Learned estimates of DFT results for known or invented materials:

With ML-HSE06, we obtain for monoclinic ThI₃Cl (C2/m) a predicted electronic band gap of 3.29 eV.

With ML-GW (G0W0@r2SCAN), we obtain for monoclinic C₁₄H₁₂CdN₄OS₂ (C2/c) a predicted electronic band gap of 5.00 eV.